Machine-learning estimates, not calculations

1. MAX-phase Zr2InN (10-10) grown on tetragonal CuGaS2 (101): ML-r2SCAN+rVV10 (remark: this method failed a lab check: work of separation) work of separation W_sep 1.34 J m-2
2. Pmn21 WTe2(001) on I41/a BaAu2O4(112): ML-r2SCAN+rVV10 (remark: this method failed a lab check: work of separation) work of separation W_sep 1.03 J m-2
3. bcc V (100) grown on tetragonal AlInP2 (100) [zincblende (110)]: ML-r2SCAN+rVV10 (remark: this method failed a lab check: work of separation) work of separation W_sep 3.22 J m-2
4. Fm-3m Al(110) on Pnma ZrGe(110): ML-r2SCAN+rVV10 work of separation W_sep 2.13 J m-2
5. cubic CoCr2O4 (110) grown on cubic Li2S (110): ML-r2SCAN+rVV10 work of separation W_sep 1.52 J m-2
6. R-3m MoB2(10-11) on Cmcm Fe3Al2Si4(021): ML-r2SCAN+rVV10 work of separation W_sep 4.4 J m-2
7. orthorhombic Ag3Sn (100) grown on paraelectric BaAl2O4 (0001): ML-r2SCAN+rVV10 (remark: this method failed a lab check: work of separation) work of separation W_sep 0.83 J m-2
8. R-3m Sb2Te3(0001) on P-3m1 CaMg2As2(0001): ML-r2SCAN+rVV10 work of separation W_sep 0.51 J m-2
9. monoclinic Ni3Sn4 (100) grown on monoclinic Sr2Ru3O10 (100): ML-r2SCAN+rVV10 work of separation W_sep 1.68 J m-2
10. B2 HoRh (110) grown on cubic LaZn (110): ML-r2SCAN+rVV10 work of separation W_sep 2.26 J m-2
11. orthorhombic SiS2 (010) grown on antifluorite Na2O (110): ML-r2SCAN+rVV10 work of separation W_sep 0.28 J m-2
12. tetragonal Ga2Te5 (100) grown on rhombohedral KYS2 (0001): ML-r2SCAN+rVV10 work of separation W_sep 0.29 J m-2
13. C15 YNi2 (110) grown on monoclinic TaSb2 (001): ML-r2SCAN+rVV10 work of separation W_sep 3.44 J m-2
14. P4/nmm ZrS(001) on P4/mmm Sr2Nb5O9(001): ML-r2SCAN+rVV10 work of separation W_sep 0.91 J m-2
15. hexagonal MgB2 (10-10) grown on orthorhombic AlGaN2 (100) [wurtzite (11-20)]: ML-r2SCAN+rVV10 (remark: this method failed a lab check: work of separation) work of separation W_sep 2.68 J m-2
16. L10 NbIr (101) grown on hexagonal MoN (10-11): ML-r2SCAN+rVV10 work of separation W_sep 4.2 J m-2
17. Fm-3m Ir(100) on C2/m Ni3Sn4(20-1): ML-r2SCAN+rVV10 work of separation W_sep 3.88 J m-2
18. hexagonal HfB2 (10-11) grown on cubic LaSb (100): ML-r2SCAN+rVV10 work of separation W_sep 2.17 J m-2
19. Im-3m W(100) on P63/mmc Mo2GaC(0001): ML-r2SCAN+rVV10 work of separation W_sep 5.78 J m-2
20. tetragonal MnPd (101) grown on cubic RuAl (110): ML-r2SCAN+rVV10 work of separation W_sep 3.49 J m-2
21. L12 NbIr3 (111) grown on tetragonal V5Si3 (110): ML-r2SCAN+rVV10 work of separation W_sep 5.44 J m-2
22. Im-3m Fe(110) on C2/c Ta2O5(100): ML-r2SCAN+rVV10 (remark: this method failed a lab check: work of separation) work of separation W_sep 1.73 J m-2
23. WC-terminated ζ-Fe2N-type W2C (110)–Na (110) interface: ML-r2SCAN+rVV10 (remark: this method has passed no lab check, and failed one on pairs that react) work of separation W_sep 1.52 J m-2
24. rhombohedral Ni3Se2 (10-11) grown on hexagonal AuSn (10-11): ML-r2SCAN+rVV10 work of separation W_sep 1.09 J m-2
25. cubic SrMg (110) grown on tetragonal Sm2O2Te (103): ML-r2SCAN+rVV10 (remark: this method failed a lab check: work of separation) work of separation W_sep 1.08 J m-2
26. rock-salt ThSe (100) grown on orthorhombic La4O4Se3 (100): ML-r2SCAN+rVV10 (remark: this method failed a lab check: work of separation) work of separation W_sep 1.19 J m-2
27. hexagonal TiB2 (10-12) grown on cubic MgSe (100): ML-r2SCAN+rVV10 (remark: this method failed a lab check: work of separation) work of separation W_sep 1.45 J m-2
28. bcc W (111) grown on tetragonal BaO2 (001): ML-r2SCAN+rVV10 (remark: this method failed a lab check: work of separation) work of separation W_sep 4.4 J m-2
29. HfO2 (100) (polar orthorhombic hafnia type)–Na (110) interface: ML-r2SCAN+rVV10 (remark: this method failed a lab check: a work of adhesion's change between two substrates) work of separation W_sep 0.9 J m-2
30. Pm-3m NbO(100) on P-6m2 WC(10-11): ML-r2SCAN+rVV10 work of separation W_sep 4.44 J m-2
31. trigonal GaAsO4 (01-12) grown on SiO2 (100) [P4_12_12]: ML-r2SCAN+rVV10 work of separation W_sep 2.62 J m-2
32. C15 YPt2 (111) grown on cubic ScSe (100): ML-r2SCAN+rVV10 work of separation W_sep 2.11 J m-2